Approximate values: calculated results with some random noise added.

With exchange and correlation described by approximate HSE, the relative energy (Ga site in bulk-like In<sub>0.5</sub>Ga<sub>0.5</sub>As vs. main interface site) for the Cd-on-Ga or Cd-on-In substitutional defect at the interface of In<sub>0.5</sub>Ga<sub>0.5</sub>As on (001) InP (1.43×10¹⁴ atoms/cm²) is about 0.0 eV.
Our approximate r²SCAN estimate of the energy at the Si site in the sixth atomic layer of Si<sub>0.75</sub>Ge<sub>0.25</sub> relative to the main interface site for Tl in place of Ge or Si at the interface of Si on Si0.75Ge0.25(001) (1.66×10¹⁴ per cm²) (remark: the alloy is an ordered stand-in) is -0.01 eV.
Evaluating the energy on the Ga site in the fourth atomic layer of GaAs relative to the main interface site for the Zn-on-Al or Zn-on-Ga substitutional defect at the interface of Al<sub>0.5</sub>Ga<sub>0.5</sub>As on (001) GaAs (1.56×10¹⁴ atoms/cm²) with approximate HSE gives about -0.02 eV.
The approximate HSE value of the energy of an interstitial in bulk Si<sub>0.5</sub>Ge<sub>0.5</sub> relative to the main interface site for the Si<sub>0.5</sub>Ge<sub>0.5</sub>/Si(001) interface containing Na interstitials (1.69×10¹⁴ atoms/cm²) (remark: the alloy is an ordered stand-in) is about -0.02 eV.
For a system consisting of the fluorine interstitial at the interface between Al<sub>0.5</sub>Ga<sub>0.5</sub>As and the GaAs(001) substrate (1.56×10¹⁴ atoms/cm²), the approximate HSE energy of an interstitial in bulk Al<sub>0.5</sub>Ga<sub>0.5</sub>As relative to the main interface site is about 0.00 eV.
The predicted relative energy (N site in bulk-like GaN vs. main interface site) for As_N at the Al<sub>0.25</sub>Ga<sub>0.75</sub>N/GaN(0001) interface (2.85×10¹⁴ atoms/cm²), using approximate HSE, is 0.02 eV.
Approximate r²SCAN site energy when replacing a host atom in the third silicon atomic layer, with the main interface site taken as zero for Te replacing Ge or Si at the interface between Ge and the Si(001) substrate (1.69×10¹⁴ atoms/cm²): about 0.0 eV.
